Machine-learning estimates, not calculations

Crystal & Functional & Remark & Work of separation [J/m²] \\
\hline
film of SrTe(100) on Xe(110) & ML-r2SCAN+rVV10 & - & 0.12 \\
film of ScPt$_3$(100) on MgPd(110) & ML-r2SCAN+rVV10 & - & 3.25 \\
film of InTe(111) on InGaZnO$_4$(11$\bar{2}$0) & ML-r2SCAN+rVV10 & this method failed a lab check: work of separation & 0.88 \\
film of Co$_2$Si(100) on MgCu$_2$(110) & ML-r2SCAN+rVV10 & - & 3.91 \\
film of Ta$_2$N(0001) on CaHBr(001) & ML-r2SCAN+rVV10 & this method failed a lab check: work of separation & 0.25 \\
film of RuSe$_2$(100) on BaO$_2$(001) & ML-r2SCAN+rVV10 & - & 0.47 \\
film of SrCuAs(10$\bar{1}$0) on LiAlSi(110) & ML-r2SCAN+rVV10 & - & 1.21 \\
film of Ti$_8$C$_5$(01$\bar{1}$2) on LaMg$_2$(100) & ML-r2SCAN+rVV10 & - & 2.19 \\
film of SrTl(110) on LaSeF(10$\bar{1}$2) & ML-r2SCAN+rVV10 & this method failed a lab check: work of separation & 1.39 \\
P21/m Pt6Si5(001) on P63/mmc Ta3AlC2(0001) & ML-r2SCAN+rVV10 & - & 4.45 \\
film of CdSnAs$_2$(100) on cubic CuI(100) & ML-r2SCAN+rVV10 & - & 0.6 \\
P-3m1 PtTe2(0001) on P213 CoSi(111) & ML-r2SCAN+rVV10 & - & 1.71 \\
film of TaB$_2$(0001) on TiSi$_2$(001) (Fddd) & ML-r2SCAN+rVV10 & - & 4.9 \\
film of MgF$_2$(101) on rhombohedral LaAlO$_3$(0001) & ML-r2SCAN+rVV10 & - & 1.41 \\
film of HoHg(100) on RuIn$_3$(001) & ML-r2SCAN+rVV10 & this method failed a lab check: work of separation & 2.84 \\
F-43m YPtSb(110) on F-43m GaP(110) & ML-r2SCAN+rVV10 & - & 1.24 \\